However they are worded, all statements below give machine-learned estimates of the named method's results, not calculations or measurements. Some random noise has been added.

In the case of a vacant site bordered by two In and two P in substitutional positions in diamond cubic Si (Fd-3m), the total binding energy (energy released on assembling the neutral cluster from isolated neutral defects) from ML-estimated HSE is about 6.3 eV.
As for the Au(001)/NaF(001) boundary decorated with O at a dose of 1.4e15 cm^-2 (remark: this method failed a lab check: a work of adhesion's change between two substrates), the work of separation after relaxation with ML-estimated r2SCAN+rVV10 comes out at about 0.1 J m-2.
For the binding energy of the complex for neutral pair from neutral constituents (energy cost of separating the pair) of a Se vacancy defect neighboring Ni incorporated on the W sublattice in 2H-tungsten(IV) selenide (P6$_{3}$/mmc, no. 194), ML-estimated HSE yields about 1.40 eV.
With the ML-estimated HSE functional, the binding energy (positive if they attract) (between neutral defects) for the Hf_i–S_i pair in BN (boron nitride) (F-43m, no. 216) works out to 4.5 eV.
Within ML-estimated r²SCAN, the work of separation after relaxation for an overlayer of Zn(0001) on NbB(111) with an amount of C equivalent to 2/3 ML at the buried interface (remark: not checked against measurements) comes to about 0.5 J m-2.
The ML-estimated r²SCAN functional places the segregation energy (best interface site versus semiconductor bulk, negative values favour pile-up) for Ti on Ge(001) with Mo at an interstitial site at the interface (remark: an idealized interface) at about -3.14 eV.
Based on ML-estimated r2SCAN+rVV10, the relaxed adhesion energy (work per area to split the interface, minimized over which surface keeps the impurity) for SrSnO₃(001) covered first with S at a coverage of 1/4 ML and then with Pd(111) (remark: this method failed a lab check: a work of adhesion's change between two substrates) is estimated at 0.9 J m-2.
Q: What is the ML-estimated HSE binding energy (positive if they attract) (between neutral defects) for a zinc vacancy defect paired with a lanthanum-on-zinc substitution in ZnSe? A: 3.1 eV.
Based on ML-estimated HSE, the binding energy of the complex for neutral defects (energy released on pairing) for substitutional Ag paired with the vacancy in Si is estimated at about 2.42 eV.
For the nearest-neighbour pair of Se occupying one Mo site and the B adatom in MoTe₂ monolayer, the complex binding energy (sum of the two neutral formation energies minus that of the neutral pair) expected from ML-estimated HSE is 0.78 eV.
In the ML-estimated r²SCAN description of the interface between TiN(001) and TiO2-terminated SrTiO₃(001) containing O at 1/2 monolayer coverage (remark: not checked against measurements), the relaxed film-substrate work of separation is about 1.2 J m-2.
Entry for the Cd(0001)/YTaO₄(1̄11) interface after the addition of O impurities at 5.8e14 cm⁻² (remark: this method failed a lab check: a work of adhesion's change between two substrates): ML-estimated r2SCAN+rVV10 relaxed work of separation (impurity left on the energetically preferred surface) = 1.0 J m-2.
For the B_Ge substitutional defect at the Ge(001) face beneath a layer of CaGe (remark: an idealized interface), we find the ML-estimated r²SCAN dopant segregation energy to be 0.4 eV.
Note on a complex of a Br-on-N substitution and a Ru-on-B substitution in hexagonal BN: association energy for neutral pair from neutral constituents (positive = bound) with ML-estimated HSE is 5.19 eV.
Modelling a Sb–Se defect pair ($\mathrm{Sb_{B}}$–$\mathrm{Se_{As}}$) in cubic boron arsenide (F$\bar{4}$3m) with ML-estimated HSE, one finds that the association energy (positive means attraction) for neutral defects is 0.4 eV.
Note that the ML-estimated r2SCAN+rVV10 interfacial work of separation for the Sb(0001)/Si-terminated CoSi(111) boundary decorated with N at an areal density of 12.8 nm^-2 (remark: this method has passed no lab check, and failed one on pairs that react) is 0.3 J m-2.
